These calculated values have been blurred a little, so none is exact

theta-alumina, pair made of a F substitutional on O and a Ga substitutional on Al by approximate HSE06 => binding energy of the complex for F<sub>O</sub> (q = +1) + Ga<sub>Al</sub> (q = 0) → (F<sub>O</sub>-Ga<sub>Al</sub>) (q = +1) (positive if bound) -0.1 eV
hexagonal lanthanum oxide, pair made of an Y substitutional on La and a La vacancy by approximate HSE06 (remark: the host may rearrange around Y_La–v_La(0); the host may rearrange around v_La(0)) => binding energy of the complex for neutral defects (positive if bound) 0.22 eV
zinc-blende boron nitride (space group F-43m), diffusion of B-site Fe via B vacancies, triply negative, unpaired electrons: 1 by approximate HSE06 => E<sub>m</sub> (3D) 4.52 eV
rhombohedral lanthanum aluminate, pair made of a Sr substitutional on La and a La vacancy by approximate HSE06 (remark: Sr_La–v_La(-2) has rearranged away from the named sites; the host may rearrange around Sr_La–v_La(-2)) => binding energy of the complex for Sr<sub>La</sub> (q = -1) + V<sub>La</sub> (q = -1) → (Sr<sub>La</sub>-V<sub>La</sub>) (q = -2) (positive if bound) 0.04 eV
α-quartz germanium dioxide, pair made of an Al substitutional on Ge and a N substitutional on O by approximate HSE06 => binding energy of the complex for Al<sub>Ge</sub> (q = 0) + N<sub>O</sub> (q = +1) → (Al<sub>Ge</sub>-N<sub>O</sub>) (q = +1) (positive if bound) 2.2 eV
Si (silicon), pair made of a Si vacancy and a Li interstitial defect by approximate HSE06 (remark: the atom fills the vacancy; the host may rearrange around v_Si(-2)) => binding energy of the complex for Fermi level at the conduction band minimum (positive if bound) 1.44 eV
monoclinic HfO2 (space group P21/c), Lu on Hf's site next to Lu on Hf's site by approximate HSE06 (remark: the host may rearrange around Lu_Hf–Lu_Hf(+1); a lower state of Lu_Hf–Lu_Hf(+1) may be missing) => binding energy of the complex for Fermi level at the host's own trapped hole's level (positive if bound) 1.34 eV
wurtzite GaN (space group P63mc), Al on Ga's site next to Ca on Ga's site by approximate HSE06 => binding energy of the complex for Al<sub>Ga</sub> (q = 0) + Ca<sub>Ga</sub> (q = -1) → (Al<sub>Ga</sub>-Ca<sub>Ga</sub>) (q = -1) (positive if bound) -0.05 eV
ZnO (zinc oxide), interstitial Ag (Ag<sub>i</sub>) diffusion, singly positive by approximate r²SCAN => barrier to migration along the (0 0 1) plane 0.51 eV
α-quartz silica, pair made of a C substitutional on O and a Cu interstitial defect by approximate HSE06 => acceptor ionization energy (0/−1) 4.98 eV
cubic C (carbon) (space group Fd-3m), pair made of substitutional As and a H interstitial defect by approximate HSE06 => binding energy of the complex for Fermi level at the conduction band minimum (positive if bound) 1.18 eV
β-Ga2O3 (space group C2/m), In on Ga's site next to Li on Ga's site by approximate HSE06 (remark: the host may rearrange around In_Ga–Li_Ga(+1)) => donor ionization energy (+1/0) 3.51 eV